ML-r2SCAN on a learned potential's paths predicts that Ir diffusion via vacancies in KIrSeS (space group No. 1) (ion charge: 2, path: the easiest) has a migration barrier of 2.2 eV. ML-r2SCAN on a learned potential's paths gives O diffusion via vacancies in lutetium orthoniobate (LuNbO<sub>4</sub>) (space group No. 15) (ion charge: -2, path: the easiest) a migration barrier of 0.7 eV. ML-HSE06 on a learned potential's paths predicts that O diffusion via vacancies in Ca<sub>6</sub>Bi<sub>3</sub>AsPtO<sub>17</sub> (space group No. 36) (ion charge: -2, path: the easiest) has a migration barrier of 0.9 eV. ML-r2SCAN on a learned potential's paths gives Mo diffusion via vacancies in MoIrPt<sub>2</sub> (space group No. 25) (path: the easiest) a migration barrier of 2.4 eV.